Approximate values from a learned model for real and hypothetical materials

With ML-r2SCAN+U, we obtain for tetragonal NiScAlO4 in P4122 a compression modulus of 198 GPa.

With ML-r2SCAN, we obtain for trigonal BaAlTaO6 in P312 a compression modulus of 101 GPa.